Machine-learning estimates, not calculations

- F-43m TaRuSb(100) on I-42d AgAlSe2(101): ML-predicted r²SCAN+rVV10 interfacial work of separation 1.56 J/m^2
- tetragonal titanium diantimonide (101) on hexagonal zirconium diboride (0001): ML-predicted r²SCAN+rVV10 interfacial work of separation 3.38 J/m^2
- I41md NbAs(001) on I4/mcm V5Si3(100): ML-predicted r²SCAN+rVV10 interfacial work of separation 5.95 J/m^2
- Pm-3n Nb3Sn(110) on P-4m2 Ga2AsP(112) [zincblende (110)]: ML-predicted r²SCAN+rVV10 (remark: this method failed a lab check: work of separation) interfacial work of separation 3.5 J/m^2
- P213 PdGa(110) on I-42d ZnSnAs2(110): ML-predicted r²SCAN+rVV10 (remark: this method failed a lab check: work of separation) interfacial work of separation 1.66 J/m^2
- Fddd Ag2SO4(011) on Pnma CaZrO3(100): ML-predicted r²SCAN+rVV10 interfacial work of separation 1.36 J/m^2
- hexagonal cobalt(0001) on cubic barium stannate (110): ML-predicted r²SCAN+rVV10 (remark: this method failed a lab check: work of separation) interfacial work of separation 2.16 J/m^2
- Pm-3m ThRh3(110) on P213 OsSi(110): ML-predicted r²SCAN+rVV10 (remark: this method failed a lab check: work of separation) interfacial work of separation 4.53 J/m^2